Learned estimates of DFT results for known or invented materials (not first-principles results).

[ML-r2SCAN+U] Na2BiPuO6 (R3), neutral Pu vacancy, Pu-rich: formation energy = 12.94 eV